Within ML-r2SCAN+rVV10 shifted to the HSE06 gap, monoclinic Sn<sub>4</sub>(P<sub>2</sub>S<sub>6</sub>)<sub>3</sub> (P2<sub>1</sub>/c, #14) is found to have a predicted offset of the absorption onset above the band gap of 0.205 eV.
Within ML-r2SCAN+rVV10, hexagonal Ca<sub>2</sub>Ir<sub>2</sub>Te (P6<sub>3</sub>/mmc, #194) is found to have an ε<sub>2</sub> at 5 eV excluding the intraband (Drude) term of 7.45.
monoclinic ZnFeTe<sub>3</sub>O<sub>8</sub> (C2, #5) was studied in ML-r2SCAN+U, where its A<sub>U</sub> equals 1.18.
Within ML-r2SCAN and HSE06, trigonal Ba<sub>3</sub>NpTi<sub>2</sub>O<sub>9</sub> (P-3m1, #164) is found to have an electronic contribution to the polarizability of 30.7 Å³ per formula unit.
Within ML-r2SCAN+rVV10 with HSE06 band edges, lithium replacing zinc in monoclinic Zn<sub>3</sub>Te<sub>2</sub>Se (Cc, #9) (remark: further charges may be stable) is found to have an acceptor level (0/1−) below E<sub>c</sub> of 2.22 eV.
tetragonal ScFe<sub>2</sub>Sn<sub>2</sub> (I4/mmm, #139) was studied in ML-r²SCAN, where its elastic stiffness constant C<sub>11</sub> equals 107 GPa.
tetragonal LaSn<sub>4</sub>Si<sub>3</sub> (P4/mmm, #123) was studied in ML-r²SCAN, where its ε<sub>2</sub> at 0.75 eV excluding the intraband (Drude) term equals 57.
Within ML-r²SCAN, tetragonal Na<sub>2</sub>CdV<sub>4</sub>O<sub>12</sub> (P4/nbm, #125) (at T = 300 K) is found to have a median heat-carrier MFP of 8.1 nm.
Within ML-r2SCAN+U, a neutral oxygen monovacancy in orthorhombic CoSc<sub>2</sub>GeO<sub>6</sub> (Ibca, #73) is found to have a vacancy-induced change in total magnetic moment of 0.000 μ_B.
cubic AuNi<sub>4</sub>Pt (F-43m, #216) was studied in ML-r²SCAN, where its reflectivity at 550 nm equals 64.4 %.
Within ML-r²SCAN, a neutral oxygen monovacancy in orthorhombic Hf<sub>2</sub>Ti<sub>3</sub>SnO<sub>12</sub> (Cmmm, #65) is found to have a vacancy-induced change in total magnetic moment of 0.002 μ_B.
monoclinic Ca<sub>3</sub>Gd<sub>3</sub>SnAu<sub>5</sub>O<sub>16</sub> (Cm, #8) (at T = 300 K) was studied in ML-r²SCAN, where its frequency ω at which the normalized cumulative κ<sub>L</sub> reaches 90% equals 158 cm⁻¹.